Values estimated by a neural network for real and hypothetical materials.

## orthorhombic LaMg$_2$VO$_6$ (Cmcm), (010) slab
ML-r²SCAN results
estimated band gap at the surface: 3.13 eV

## monoclinic Cd$_2$Ac$_2$O$_5$(SeO$_3$)$_2$ (P2$_1$/m), (001) slab
ML-r2SCAN+U results
estimated band gap at the surface: 3.02 eV

## orthorhombic SrDy$_2$Ni$_4$Br$_6$O$_{23}$ (Immm), (010) slab
ML-r2SCAN+U results
remark: 4f levels left out
estimated band gap at the surface: 2.65 eV

## La2LuRhO6 (P21/c), (010) surface
ML-r²SCAN results
estimated band gap at the surface: 0.85 eV

## hexagonal RaNiO$_3$ (P6$_3$/mmc), (10-12) slab
ML-r2SCAN+U results
estimated band gap at the surface: 0.94 eV

## trigonal Cu$_2$ScGaO$_4$ (P-3m1), (01-11) slab
ML-r²SCAN results
estimated band gap at the surface: 1.23 eV

## orthorhombic Cs$_2$HfBi$_2$ (Ibam), (101) slab
ML-r²SCAN results
estimated band gap at the surface: 0.74 eV

## orthorhombic sodium cyanide (NaCN) (Pmmn), (010) slab
ML-r²SCAN results
estimated band gap at the surface: 5.73 eV

## MoN2 (P63/mmc), (11-24) surface
ML-r²SCAN results
estimated band gap at the surface: 0.02 eV

## monoclinic AgPtVO$_5$ (C2/c), (001) slab
ML-r²SCAN results
estimated band gap at the surface: 0.37 eV

## GaRuO4 (P21/c), (001) surface
ML-r²SCAN results
estimated band gap at the surface: 0.38 eV

## orthorhombic SrBeSi (Pnma), (101) slab
ML-r²SCAN results
estimated band gap at the surface: 0.30 eV

## monoclinic Mg$_3$SnO$_5$ (C2/m), (110) slab
ML-r²SCAN results
estimated band gap at the surface: 2.69 eV

## monoclinic ScAl$_2$P$_3$ (Cc), (010) slab
ML-r²SCAN results
estimated band gap at the surface: 1.35 eV

## tetragonal Cs$_8$Mn$_4$Tl$_2$CoSb$_7$ (P4mm), (001) slab
ML-r2SCAN+rVV10 results
estimated band gap at the surface: 0.57 eV

## monoclinic iron orthoniobate (FeNbO$_4$) (C2/m), (010) slab
ML-r2SCAN+U results
estimated band gap at the surface: 2.47 eV

## orthorhombic BaMnTe$_2$ (Cmcm), (100) slab
ML-r2SCAN+rVV10 results
estimated band gap at the surface: 1.30 eV

## Ca6CrN5 (P63/mcm), (11-20) surface
ML-r²SCAN results
estimated band gap at the surface: 0.53 eV

## tetragonal LiGa$_3$P$_2$Se$_2$ (P-4m2), (100) slab
ML-r²SCAN results
estimated band gap at the surface: 1.41 eV

## orthorhombic TiSnS$_3$ (Pnma), (101) slab
ML-r2SCAN+rVV10 results
estimated band gap at the surface: 0.30 eV

## monoclinic Ca$_3$Y$_3$NF$_{12}$ (P2$_1$), (10-1) slab
ML-r²SCAN results
estimated band gap at the surface: 3.30 eV

## hexagonal magnesium carbodiimide (MgCN$_2$) (P6$_3$/mmc), (10-11) slab
ML-r²SCAN results
estimated band gap at the surface: 3.23 eV

## CoTa2O6 (P42/mnm), (110) surface
ML-r2SCAN+U results
estimated band gap at the surface: 2.35 eV

## rhombohedral GaAlO$_3$ (R-3c), (10-14) slab
ML-r²SCAN results
estimated band gap at the surface: 3.76 eV

## orthorhombic Sr$_3$YP$_3$ (Cmcm), (010) slab
ML-r2SCAN+rVV10 results
estimated band gap at the surface: 0.93 eV

## hexagonal lanthanum(III) chloride (LaCl$_3$) (P6$_3$/m), (0001) slab
ML-r2SCAN+rVV10 results
estimated band gap at the surface: 4.52 eV

## rhombohedral VCTeO$_3$F$_3$ (R-3), (10-11) slab
ML-r2SCAN+rVV10 results
estimated band gap at the surface: 1.23 eV

## YN (Fm-3m), (210) surface
ML-r²SCAN results
estimated band gap at the surface: 0.52 eV

## monoclinic MgSrO$_2$ (C2/m), (001) slab
ML-r²SCAN results
estimated band gap at the surface: 3.36 eV

## hexagonal yttrium oxytelluride (Y$_2$O$_2$Te) (P6$_3$/mmc), (0001) slab
ML-r2SCAN+U results
estimated band gap at the surface: 0.91 eV

## monoclinic SrV$_3$O$_8$ (C2/m), (101) slab
ML-r2SCAN+U results
estimated band gap at the surface: 1.05 eV

## As4P6S10O15 (Fdd2), (110) surface
ML-r²SCAN results
estimated band gap at the surface: 2.81 eV